We used a machine-learned model to estimate what the named method would give for every value below; these are not calculations or measurements. Some random noise has been added.

For a system consisting of the Li interstitial at the interface of SiGe(001) with an overlayer of Hf5Ge3 (remark: an idealized interface), the ML-r2SCAN interfacial segregation energy is about -0.84 eV.
If ML-r2SCAN is used for a layer of Ru(0001) on a substrate of tugarinovite-type MoO2(100) with an amount of F equivalent to 0.62 ML sandwiched between them (remark: not checked against measurements), the resulting interfacial work of separation is about 0.8 J/m².
At the ML-r2SCAN level, the best-site segregation energy for P substituting for Si at the junction of ScPd3 (relaxed from COD 1523568) and Si(001) (remark: an idealized interface) is -0.9 eV.
The ML-HSE06 value of the binding energy (drop in energy from two distant neutral defects to one neutral pair) for the 1NN complex of a vacant Ti site with the Zr-on-Ti substitution in rutile TiO2 is -0.13 eV.
The table lists the ML-r2SCAN separation energy per unit area (after relaxation, impurity kept on the side that minimizes the energy) for Pt3Sn(111) bonded to thortveitite-type Y2Si2O7(110) with 9.5e14 O atoms per square centimetre in between (remark: not checked against measurements) as 1.0 J/m².
